Note: every value here is a machine-learned estimate of the named method's result; none was calculated or measured. Some random noise has been added.

Checked the ML-r2SCAN segregation energy per dopant atom for one F atom in an interstitial position placed at the ScB12-on-Si(001) interface (remark: an idealized interface) and got about -1.8 eV.
In the case of Cl at an interstitial site at the interface of amorphous TaYO4 on Si(001) (remark: an idealized interface; a learned potential made the glass), the interfacial segregation energy (energy at the preferred interface site, taking the semiconductor interior as zero) from ML-r2SCAN is about -4.8 eV.
For a defect pair in zinc-blende GaSb with interstitial Ru next to one Fe atom in an interstitial position, we find the ML-HSE06 binding energy (energy released when two neutral defects form a neutral pair) to be 1.7 eV.
Estimated segregation energy per dopant atom for the Cr interstitial sitting between the amorphous Ga2O3 film and the Si(001) surface (remark: an idealized interface; a learned potential made the glass) (ML-r2SCAN): -0.1 eV.
What does ML-r2SCAN give for the dopant segregation energy of As at a site normally held by Si at the junction of Er (hcp) and Si(001) (remark: an idealized interface)? -1.84 eV.
For a film of K(110) on TiN(110) (rock salt structure) with O at 1.33 monolayer coverage at the interface (remark: not checked against measurements), the work of separation (relaxed separated slabs minus the joined interface, per unit area, with the impurity on its preferred side) at the ML-r2SCAN level of theory is 1.81 J/m².
For an overlayer of In(101) on rock salt-type HfC(001) with P impurities at 7.6e14 cm⁻² at the buried interface (remark: this method has passed no lab check, and failed one on pairs that react), the relaxed work of separation (cost per unit area of detaching the film, with the impurity on the more favourable face) expected from ML-r2SCAN+rVV10 is 0.57 J/m2.
Question: For C at a site normally held by Si at the Er/Si(111) interface (remark: an idealized interface), what is the segregation energy per atom (most stable interface position minus a position inside the semiconductor) in ML-r2SCAN? Answer: about -0.7 eV.
Within ML-r2SCAN, the bulk-to-interface transfer energy (dopant energy at the best interface site minus that in the semiconductor) for Li at an interstitial site at the junction of ZrIr3 (relaxed from COD 1523584) and Si(111) (remark: an idealized interface) comes to about -1.16 eV.
ML-HSE06 puts the interstitial binding energy (relative to the existing neutral cluster and a distant neutral interstitial, positive if bound) for the Mn_i defect trapped by a cluster of four S substituted next to a vacancy in Si at 0.63 eV.
